According to ML-r2SCAN+rVV10, amorphous Ta58Si29Sr13 oxide (remark: a learned potential made the glass) has a formation energy per atom of -3.07 eV/atom.

At the ML-r2SCAN meta-GGA level, Sr2MgGa (space group P4/nmm) shows a shear modulus μ of 16.2 GPa.

According to ML-r2SCAN+rVV10, glassy Zr-Si-Ta (26 at.% Si and 6 at.% Ta, balance Zr) (remark: a learned potential made the glass) has a dens. of 6.50 g/cm^3.

According to ML-r2SCAN meta-GGA, Ca$_{5}$Sn$_{3}$ (space group No. 140) has a ρ(300 K) of 104 μΩ·cm.

According to ML-r2SCAN+rVV10, single-layer GaSe/Fe (100) has an ideal work of separation (unrelaxed) of 1.81 J m-2.

According to ML-r2SCAN meta-GGA, La$_{4}$NiAg$_{4}$O$_{6}$ (space group No. 119) has a formation energy of -2.24 eV/atom.

At the ML-r2SCAN+rVV10 level, RbYS2 (space group R-3m) (at 300 K) shows an isotope-pure lattice thermal conductivity (LTC) of 4.9 W/(m·K).

At the ML-r2SCAN+rVV10 level, Cmc21 Mg2PN3(100) on P4mm BaTiO3(100), fit 2 (remark: this method failed a lab check) shows an interfacial work of separation of 2.40 J m-2.

According to ML-r2SCAN+rVV10, Ba2Sn2Ge2Te3Se7 (space group P-1) has a B$_{0}$ of 24.5 GPa.

According to ML-r2SCAN+rVV10, I4/mcm Ni2B(211) on Fm-3m PbSe(100) (remark: this method failed a lab check) has an interfacial work of separation of 1.48 J m-2.

At the ML-r2SCAN meta-GGA level, Zn$_{2}$Be$_{3}$Si$_{5}$N$_{10}$ (space group No. 24) shows a predicted band gap of 3.96 eV.

According to ML-r2SCAN+rVV10 with HSE06 band edges, a film of P4$_{2}$/mnm RuIn$_{3}$ (001) on C2/m Al$_{2}$O$_{3}$ (100) has a valence band lineup (RuIn$_{3}$ measured from Al$_{2}$O$_{3}$) of 4.24 eV.